About these data: all values are estimated by a machine-learned model of the named method and are neither calculated nor measured. Some random noise has been added.

With exchange and correlation described by surrogate r2SCAN, the segregation energy (negative when the best interface site is more stable than a site inside the semiconductor) for the amorphous Hf0.7Al0.3O1.59N0.18/SiGe(001) interface with the H_i defect (remark: an idealized interface; a learned potential made the glass) is about -1.2 eV.
Our surrogate r2SCAN estimate of the interface segregation energy for a substitutional C atom at the buried interface of C49-TiSi2-covered SiGe(110) (remark: an idealized interface) is -0.97 eV.
In this work, the segregation energy (negative when the best interface site is more stable than a site inside the semiconductor) for B on the Si sublattice at the boundary between Si(110) and a film of Pt3In (remark: an idealized interface) at the surrogate r2SCAN level is -0.48 eV.
Density functional theory with surrogate r2SCAN puts the segregation energy (minimum dopant energy over interface sites minus its energy within the semiconductor) for Er5Si3 (Mn5Si3 type) on Ge(001) with Sn on a host lattice site at the interface (remark: an idealized interface) at -0.90 eV.
Surrogate r2SCAN segregation energy for In at a site normally held by Si at the buried interface of CuAl2-covered Si(001) (remark: an idealized interface): -1.4 eV.
We consider the C_Ge substitutional defect at the interface that Ge(111) forms with Hf5Ge3 (remark: an idealized interface), for which the surrogate r2SCAN energy of segregation (dopant at the optimal interface site minus dopant in the semiconductor) is -2.5 eV.
This section concerns the Fe interstitial at the boundary between Si(001) and a film of amorphous Al0.6Si0.4O1.7 (remark: an idealized interface; a learned potential made the glass), whose interfacial dopant segregation energy in surrogate r2SCAN is -0.10 eV.
The surrogate r2SCAN number for the bulk-to-interface segregation energy of an interface between Ti3Rh5 and SiGe(110) containing an extra Zn atom between lattice sites (remark: an idealized interface) is -2.6 eV.
Our surrogate r2SCAN estimate of the interfacial segregation energy (energy at the preferred interface site, taking the semiconductor interior as zero) for amorphous Al0.6Ti0.4O1.7 on Si(001) with interstitial Nb at the interface (remark: an idealized interface; a learned potential made the glass) is about 0.07 eV.
For an interstitial Ru atom at the interface of Ir on Si(111) (remark: an idealized interface), we find the surrogate r2SCAN dopant segregation energy (best interface site relative to the semiconductor interior, negative if the interface is preferred) to be -1.61 eV.
Q: What is the surrogate r2SCAN dopant segregation energy (positive if the dopant prefers the semiconductor interior to every interface site) for P at a site normally held by Si at the junction of Ti2In5 and Si(111) (remark: an idealized interface)? A: -1.2 eV.
At the surrogate r2SCAN level, the best-site segregation energy (interface minus semiconductor interior) for the TaN/Si(111) interface with Te at a site normally held by Si (remark: an idealized interface) is about -0.72 eV.
In the case of the NiB (relaxed from COD 9008947)/Si(001) heterointerface hosting Pt at an interstitial site (remark: an idealized interface), the interface segregation energy (lowest-energy interface site minus semiconductor bulk site) from surrogate r2SCAN is -2.2 eV.
The surrogate r2SCAN data give the best-site segregation energy (interface minus semiconductor interior) for Mo on Si(111) with an extra Cr atom between lattice sites at the interface (remark: an idealized interface) as about -2.7 eV.
